# Learned estimates of DFT results for possibly hypothetical materials (not first-principles results)

[ML-r²SCAN with hybrid band edges] amorphous Ge0.8Nb0.2O2.1 on 4H-SiC (remark: a learned potential made the glass; this method failed a lab check): electron barrier = 0.4 eV
[ML-DFT-r2SCAN] Ba2CuSi [Amm2]: predicted band gap = 0.0 eV
[ML-r²SCAN+rVV10] YSbS3 (121) [Pnma]: ionization potential = 5.8 eV
[ML-DFT-HSE06] Si2Cu(AuO4)2·4H2O [P-1]: predicted band gap = 3.8 eV